Surrogate-model predictions

* silicon, Ag on Si's site next to Pt on Si's site: ML-estimated HSE06 neutral-state association energy 1.54 eV
* wurtzite ZnO, Mo on Zn's site next to interstitial H: ML-HSE06 energy lowering upon pairing, Mo_Zn(+1) + H_i(+1) → Mo_Zn–H_i(+2) -0.46 eV
* germanium, tellurium in place of one germanium atom paired with a carbon interstitial: surrogate HSE06 binding energy of the +2 complex 0.46 eV
* α-quartz SiO2, B on Si's site next to Sr on Si's site: ML-predicted HSE06 binding energy of the complex formed via B_Si(-1) + Sr_Si(-2) → B_Si–Sr_Si(-3) -1.16 eV
* rhombohedral perovskite LaAlO3, complex of Hf on the Al sublattice and one Nb atom in place of a host La atom at nearest-neighbour separation: ML-predicted HSE06 fixed-charge binding energy for Hf_Al(+1) + Nb_La(+1) → Hf_Al–Nb_La(+2) 0.15 eV
* tungstenite (WS2) (space group P63/mmc), complex of Al at a W site and a Na interstitial: estimated HSE06 charge-conserving binding energy for Al_W(-2) + Na_i(+1) → Al_W–Na_i(-1) 1.01 eV
* monoclinic HfO2, La atom occupying a Hf site paired with P at an O site: ML-estimated HSE06 binding energy in the neutral charge state 2.69 eV
* 3C-SiC, complex of the Si vacancy and Ag substituting for Si at nearest-neighbour separation: surrogate HSE06 complex binding energy, Ag_Si(0) + v_Si(0) → Ag_Si–v_Si(0) 1.43 eV
* theta-Al2O3 (space group C2/m), nearest-neighbor pair of gallium on the aluminum site and iron substituting for aluminum: ML-estimated HSE06 equilibrium binding energy at the conduction band's bottom -0.03 eV
* zinc-blende GaAs, complex of a Mg atom occupying a Ga site and Ta at a Ga site: ML-estimated HSE06 binding energy (Fermi level at mid-gap) 0.52 eV
* hexagonal La2O3, complex of P substituting for O and an O_i interstitial: estimated HSE06 neutral complex dissociation energy 2.48 eV
* wurtzite AlN (space group P63mc), O_N-Cl_i pair: ML-HSE06 binding energy (attraction positive) for O_N(+1) + Cl_i(+1) → O_N–Cl_i(+2) -0.46 eV